Estimated by a model fitted to DFT

α-Al2O3, extra C atom between lattice sites next to an interstitial F atom by ML-HSE06 (remark: shallow levels aren't counted) → transition level above valence band (-1/-3) 5.83 eV
MoS2, Sr atom at an interstitial site, q = +2, bulk 2H by ML-predicted r2SCAN → migration energy 1.51 eV
diamond cubic Si, interstitial vanadium atom complexed with substitutional Sb by surrogate hybrid DFT (HSE06) → binding energy (positive if they attract) (Fermi level at the conduction band's bottom) 0.34 eV
ferroelectric orthorhombic HfO2, Be on Hf's site next to interstitial Hf by ML-estimated HSE06 (remark: shallow levels aren't counted) → thermodynamic 0/-2 level above the valence band 5.22 eV